Properties predicted by machine learning for possibly hypothetical materials:

Mg3H2O2 (#166); ML-r²SCAN; hole mass 1.94 m_e
Cu3Zn7Ba6Si2O20 (#2); ML-r²SCAN; hole mass 11.7 m_e
Li2MnVP2O8 (#11); ML-r²SCAN+U; hole mass 12.6 m_e
MnGeF6 (R-3); ML-r²SCAN+U; hole mass 10.9 m_e